Machine-learning estimates, not calculations

With estimated r2SCAN+rVV10, we obtain for CoPt(100) on a BiF<sub>3</sub>(010) substrate (remark: this method failed a lab check: work of separation) a work of separation of 0.91 J/m².

With estimated r2SCAN+rVV10, we obtain for ZrNi<sub>3</sub>(0001) on a V<sub>6</sub>C<sub>5</sub>(0001) substrate a work of separation of 4.8 J/m².

Calculations on MgSiN<sub>2</sub>(100) on a Na<sub>2</sub>PtO<sub>2</sub>(011) substrate with estimated r2SCAN+rVV10 yield a work of separation of 1.71 J/m².

Calculations on the Pt(001)/ZrO<sub>2</sub>(110) (polar orthorhombic hafnia structure) interface with estimated r2SCAN+rVV10 (remark: this method failed a lab check: a work of adhesion's change between two substrates) yield a work of separation of 1.69 J/m².

With estimated r2SCAN+rVV10, we obtain for Fm-3m Cu(100) on R-3m NaInSe2(10-14) (remark: this method failed a lab check: work of separation) a work of separation of 1.18 J/m².

With estimated r2SCAN+rVV10, we obtain for Fm-3m Ag(110) on P3121 GaAsO4(01-12) (remark: this method failed a lab check: work of separation) a work of separation of 0.96 J/m².

Calculations on LuIr<sub>2</sub>(100) on a SrCuAs(10-10) substrate with estimated r2SCAN+rVV10 (remark: this method failed a lab check: work of separation) yield a work of separation of 2.24 J/m².

Calculations on P-31c Ti3O(0001) on R-3c TeO3(0001) with estimated r2SCAN+rVV10 (remark: this method failed a lab check: work of separation) yield a work of separation of 11.7 J/m².

Calculations on NiAs(10-11) on a NbB<sub>2</sub>(10-11) substrate with estimated r2SCAN+rVV10 yield a work of separation of 2.52 J/m².

With estimated r2SCAN+rVV10, we obtain for P63/mmc Ti3SiC2(0001) on R-3m Ba3Nb2O8(0001) (remark: this method failed a lab check: work of separation) a work of separation of 0.42 J/m².

With estimated r2SCAN+rVV10, we obtain for Ti<sub>2</sub>AlN(0001) on a BaAg<sub>2</sub>(011) substrate a work of separation of 2.23 J/m².

Calculations on the Ca(001)/Al-terminated LiAlO<sub>2</sub>(101) (γ-LiAlO2 type) interface with estimated r2SCAN+rVV10 (remark: this method failed a lab check: a work of adhesion's change between two substrates) yield a work of separation of 1.92 J/m².

Calculations on the Hf(0001)/W-terminated W<sub>2</sub>B(001) (CuAl2 type) interface with estimated r2SCAN+rVV10 (remark: this method has passed no lab check, and failed one on pairs that react) yield a work of separation of 5.18 J/m².

With estimated r2SCAN+rVV10, we obtain for Cs<sub>2</sub>S<sub>3</sub>(010) on a Ga<sub>2</sub>AsP(001) [zincblende (100)] substrate a work of separation of 0.62 J/m².

Calculations on FePd(101) on a Cs<sub>2</sub>Se<sub>3</sub>(110) substrate with estimated r2SCAN+rVV10 (remark: this method failed a lab check: work of separation) yield a work of separation of 1.11 J/m².

Calculations on trigonal GeO<sub>2</sub>(10-10) on a hexagonal CuAlO<sub>2</sub>(11-20) substrate with estimated r2SCAN+rVV10 yield a work of separation of 2.26 J/m².